# Properties predicted by machine learning

Compound & Method & Remark & n-SBH [eV] \\
\hline
P4/mmm TiAl(110) on I-42d ZnSnSb2(100) & ML-r2SCAN+rVV10 with HSE06 band edges & this method failed a lab check & 0.37 \\
Im-3m Na(110) on R-3m RbHoS2(0001) & ML-r2SCAN+rVV10 with HSE06 band edges & this method failed a lab check; 4f levels left out & 2.49 \\
hexagonal GaN(0001)A with a TiGe2(010) overlayer & ML-r2SCAN+rVV10 with HSE06 band edges & this method failed a lab check & 0.96 \\
hexagonal CdS(10-10) with a Co2Si(101) overlayer & ML-r2SCAN+rVV10 with HSE06 band edges & this method failed a lab check & 0.29 \\
trigonal La2O3(0001) with a NiSb(0001) overlayer & ML-r2SCAN+rVV10 with HSE06 band edges & this method failed a lab check & 1.82 \\
Fm-3m Pb(100) on R-3m KNdTe2(10-11), fit 2 & ML-r2SCAN+rVV10 with HSE06 band edges & this method failed a lab check; 4f levels left out & 0.49 \\
Pm-3m SmRh(110) on F-43m AlAs(111)A & ML-r2SCAN+rVV10 with HSE06 band edges & this method failed a lab check; 4f levels left out & 0.72 \\
MgNb2O6(100) with a Ti2InN(0001) overlayer, fit 2 & ML-r2SCAN+rVV10 with HSE06 band edges & this method failed a lab check & 0.73 \\
I4/mmm Pt2Si(101) on Pm-3m CsAu(110) & ML-r2SCAN+rVV10 with HSE06 band edges & this method failed a lab check & 0.24 \\
Zr3GeO8(001) with a CuS2(100) overlayer & ML-r2SCAN+rVV10 with HSE06 band edges & this method failed a lab check & 2.58 \\
CeO2(110) with a Re(10-10) overlayer & ML-r2SCAN+rVV10 with HSE06 band edges & this method failed a lab check & 0.67 \\
BeHfO3(11-20) [R3c] with an Au(110) overlayer & ML-r2SCAN+rVV10 with HSE06 band edges & this method failed a lab check & 3.30 \\
Pm-3m LaSn3(111) on F-43m BeSe(110) & ML-r2SCAN+rVV10 with HSE06 band edges & this method failed a lab check & 1.42 \\
AgYTe2(001) with an AuZn(100) overlayer & ML-r2SCAN+rVV10 with HSE06 band edges & this method failed a lab check & 0.51 \\
I41md NbP(001) on I-42d ZnCN2(110) & ML-r2SCAN+rVV10 with HSE06 band edges & this method failed a lab check & 2.35 \\
BiInO3(110) with a PrCd(100) overlayer & ML-r2SCAN+rVV10 with HSE06 band edges & this method failed a lab check; 4f levels left out & 1.42 \\
AlGaAs2(001) [zincblende (100)] with a BaMoO3(100) overlayer & ML-r2SCAN+rVV10 with HSE06 band edges & this method failed a lab check & 0.70 \\
UO3(110) with a Zr(0001) overlayer, fit 2 & ML-r2SCAN+rVV10 with HSE06 band edges & this method failed a lab check & 0.32 \\
HfS2(0001) with a SrPd5(11-21) overlayer & ML-r2SCAN+rVV10 with HSE06 band edges & this method failed a lab check & 0.33 \\
Y2SiO5(10-1) with a V8N(100) overlayer & ML-r2SCAN+rVV10 with HSE06 band edges & this method failed a lab check & 1.70 \\
SnSe2(0001) with a Hf2Te(100) overlayer, fit 2 & ML-r2SCAN+rVV10 with HSE06 band edges & this method failed a lab check & 0.22 \\
Zr3GeO8(001) with a Rh(100) overlayer & ML-r2SCAN+rVV10 with HSE06 band edges & this method failed a lab check & 1.94 \\
P63/mmc Mo2GaC(0001) on R-3m KNdTe2(0001) & ML-r2SCAN+rVV10 with HSE06 band edges & this method failed a lab check; 4f levels left out & 1.77 \\
SiC2N4(100) with a V3Si(110) overlayer & ML-r2SCAN+rVV10 with HSE06 band edges & this method failed a lab check & 2.73 \\
Tm2O3(110) with an Al(100) overlayer & ML-r2SCAN+rVV10 with HSE06 band edges & this method failed a lab check; 4f levels left out & 1.28 \\
I4/mcm W2B(211) on Pa-3 MgTe2(110) & ML-r2SCAN+rVV10 with HSE06 band edges & this method failed a lab check & 0.78 \\
NaCl-type GdAs(100) with a VP(10-10) overlayer & ML-r2SCAN+rVV10 with HSE06 band edges & this method failed a lab check; 4f levels left out & 0.17 \\
ZnTe(100) with a ZrC(100) overlayer & ML-r2SCAN+rVV10 with HSE06 band edges & this method failed a lab check & 1.76 \\
BaMg2P2(0001) with a tetragonal MoO2(101) overlayer & ML-r2SCAN+rVV10 with HSE06 band edges & this method failed a lab check & 0.47 \\
CaZn2P2(0001) with a CoSi(110) overlayer & ML-r2SCAN+rVV10 with HSE06 band edges & this method failed a lab check & 0.93 \\
WO3(001) with a hexagonal C(0001) overlayer & ML-r2SCAN+rVV10 with HSE06 band edges & this method failed a lab check & -0.30 \\
Im-3m Fe(100) on R-3 CaSnO3(10-14) & ML-r2SCAN+rVV10 with HSE06 band edges & this method failed a lab check & 0.71 \\